Crystal  Symmetry  Case  Method  Remark  Result
GaPO4  P21/c  P_Ga, at the chemical potential limit most favorable to the defect  ML-r2SCAN with HSE06 band edges  further charges may be stable  energy of formation for net charge +2 with the electron chemical potential at the VBM -4.3 eV
Ca5Hf3O12  P-62m  -  ML-DFT (r2SCAN)  -  Debye temperature Θ_D based on the mean phonon frequency ⟨ω⟩ 618 K
Mg3PdMo3  C2/m  -  ML-DFT (r2SCAN)  -  percentage of solar radiation absorbed by an opaque slab 41 %
Sr3NiSi3  Imm2  -  ML-DFT (r2SCAN)  -  bulk modulus under hydrostatic loading 51 GPa
Tb2Zr8O19  P-4m2  -  ML-r2SCAN + spin-orbit coupling  4f levels left out  r²SCAN bandgap including SOC 3.4 eV
C8H4ZnN2O4  Pnma  -  ML-r2SCAN+rVV10  -  Debye temp. 349 K
Ba7Zn2Ag2RuRh  P4mm  -  ML-DFT (r2SCAN)  -  DOS at E_F 0.60 per eV per atom
MoCr3Ga2S2  P3m1  -  ML-DFT (r2SCAN)  -  imaginary dielectric function ε_2 (interband only) at 1 eV 24